Surrogate-model predictions

We ran ML-estimated r²SCAN+rVV10 on PtIn2 (111) on sodium lutetium sulfide (0001) (remark: this method failed a lab check: work of separation) and found that its ideal work of separation (W_sep) is 0.56 J/m².
When hexagonal cobalt (10-10) on calcium selenide (100) is calculated with ML-estimated r²SCAN+rVV10 (remark: this method failed a lab check: work of separation), the ideal work of separation (W_sep) is 1.59 J/m².
When copper indium oxide (11-20) on tungsten disulfide (0001) is calculated with ML-estimated r²SCAN+rVV10, the ideal work of separation (W_sep) is 0.51 J/m².
We ran ML-estimated r²SCAN+rVV10 on a film of titanium nitride (001) on tellurium dioxide (101) (remark: this method failed a lab check: a work of adhesion's change between two substrates) and found that its separation work is 0.82 J/m².
We ran ML-estimated r²SCAN+rVV10 on tungsten disilicide (110) on Mn3Ga (001) and found that its ideal work of separation (W_sep) is 3.75 J/m².
We ran ML-estimated r²SCAN+rVV10 on P63/mmc Ho(0001) on F-43m GaN(110) (remark: this method failed a lab check: work of separation) and found that its ideal work of separation (W_sep) is 3.07 J/m².
When cubic carbon (110) on zinc metatitanate (10-14) is calculated with ML-estimated r²SCAN+rVV10, the ideal work of separation (W_sep) is 1.42 J/m².
When P-31m CdAs2O6(10-10) on P213 OsSi(100) is calculated with ML-estimated r²SCAN+rVV10, the ideal work of separation (W_sep) is 3.8 J/m².
When P-3m1 SiTe2(01-11) on P42/mnm IrO2(100) is calculated with ML-estimated r²SCAN+rVV10, the ideal work of separation (W_sep) is 1.97 J/m².
When Ti2GaC (0001) on SiGe (110) is calculated with ML-estimated r²SCAN+rVV10 (remark: this method failed a lab check: work of separation), the ideal work of separation (W_sep) is 3.95 J/m².
We ran ML-estimated r²SCAN+rVV10 on Pb(001) on Sr2TiO4(001) (K2NiF4 structure) (remark: this method failed a lab check: a work of adhesion's change between two substrates) and found that its separation work is 0.45 J/m².
When Mo3Te4 (10-11) on ScAlCO (01-12) is calculated with ML-estimated r²SCAN+rVV10 (remark: this method failed a lab check: work of separation), the ideal work of separation (W_sep) is 0.64 J/m².
We ran ML-estimated r²SCAN+rVV10 on Co2Al9 (101) on magnesium (10-10) and found that its ideal work of separation (W_sep) is 2.1 J/m².
We ran ML-estimated r²SCAN+rVV10 on TbHg (111) on Nb3B2 (100) and found that its ideal work of separation (W_sep) is 3.36 J/m².
We ran ML-estimated r²SCAN+rVV10 on scandium diboride (0001) on ZrNi3 (0001) and found that its ideal work of separation (W_sep) is 5.75 J/m².
When bismuth oxyselenide (101) on indium disilicate (110) is calculated with ML-estimated r²SCAN+rVV10, the ideal work of separation (W_sep) is 0.64 J/m².
When I4/mmm NbGa3(001) on P42/mnm IrO2(100) is calculated with ML-estimated r²SCAN+rVV10, the ideal work of separation (W_sep) is 3.31 J/m².
We ran ML-estimated r²SCAN+rVV10 on R-3m PdCoO2(01-12) on R-3m CuRhO2(10-14) (remark: this method failed a lab check: work of separation) and found that its ideal work of separation (W_sep) is 1.6 J/m².
We ran ML-estimated r²SCAN+rVV10 on iridium (111) on lithium chloride (100) (remark: this method failed a lab check: work of separation) and found that its ideal work of separation (W_sep) is 0.49 J/m².
We ran ML-estimated r²SCAN+rVV10 on P42/mnm IrO2(100) on Pnma BaCeO3(001) (remark: this method failed a lab check: work of separation) and found that its ideal work of separation (W_sep) is 2.06 J/m².
We ran ML-estimated r²SCAN+rVV10 on FeAl6 (100) on titanium diantimonide (101) and found that its ideal work of separation (W_sep) is 1.67 J/m².
When chromium aluminum carbide (10-10) on Ru2B3 (10-10) is calculated with ML-estimated r²SCAN+rVV10, the ideal work of separation (W_sep) is 3.65 J/m².
We ran ML-estimated r²SCAN+rVV10 on P-6m2 ZrTe(10-11) on C2/m Y2Si2O7(010) (remark: this method failed a lab check: work of separation) and found that its ideal work of separation (W_sep) is 1.32 J/m².
When nickel arsenide (10-10) on tantalum diantimonide (20-1) is calculated with ML-estimated r²SCAN+rVV10, the ideal work of separation (W_sep) is 1.34 J/m².